| crystal | space group | functional | remark | κ<sub>ph</sub>,min [W/(m·K)] |
|---|---|---|---|---|
| SmHf<sub>2</sub>Co<sub>3</sub> | P4/mmm | ML-r2SCAN meta-GGA | probably metallic, and in good metals electrons carry most of the heat | 0.790 |
| BaSi (barium monosilicide) | R-3m | ML-r²SCAN+rVV10 | probably metallic, and in good metals electrons carry most of the heat | 0.346 |
| Pd<sub>3</sub>Al<sub>7</sub> | Im-3m | ML-r2SCAN meta-GGA | probably metallic, and in good metals electrons carry most of the heat | 1.11 |
| Zr3Au2Ru4 | C2/m | ML-r2SCAN meta-GGA | probably metallic, and in good metals electrons carry most of the heat | 0.820 |
| HoMg<sub>2</sub> | Imma | ML-r2SCAN meta-GGA | probably metallic, and in good metals electrons carry most of the heat | 0.558 |
| Mg<sub>2</sub>HfSnO<sub>6</sub> | P4/mmm | ML-r2SCAN meta-GGA | - | 1.47 |
| Mn<sub>3</sub>SiO<sub>4</sub> | Pmn2<sub>1</sub> | ML-r²SCAN+U | - | 1.14 |
| Sr<sub>8</sub>Ag<sub>2</sub>Tl | C2/m | ML-r2SCAN meta-GGA | probably metallic, and in good metals electrons carry most of the heat | 0.259 |
| Y<sub>2</sub>O<sub>2</sub>(SO<sub>4</sub>) (yttrium oxysulfate) | C2/c | ML-r2SCAN meta-GGA | - | 1.41 |
| Hf6SbS2 | P-62m | ML-r2SCAN meta-GGA | probably metallic, and in good metals electrons carry most of the heat | 0.680 |
| OF | P1 | ML-r²SCAN+rVV10 | - | 0.640 |
| Sc2Al8Si5Rh5 | Cmce | ML-r2SCAN meta-GGA | probably metallic, and in good metals electrons carry most of the heat | 1.29 |
| Nd<sub>4</sub>Pt<sub>7</sub>AuO<sub>16</sub> | P2/m | ML-r2SCAN meta-GGA | probably metallic, and in good metals electrons carry most of the heat | 0.93 |
| CaAl<sub>6</sub>VIn<sub>6</sub>O<sub>10</sub> | F-43m | ML-r2SCAN meta-GGA | probably metallic, and in good metals electrons carry most of the heat | 1.05 |
| Ca<sub>8</sub>Fe<sub>2</sub>Ru<sub>2</sub>O<sub>13</sub> | C2/m | ML-r²SCAN+U | - | 1.53 |
| Li2TaVSe4 | P-6m2 | ML-r2SCAN meta-GGA | - | 0.770 |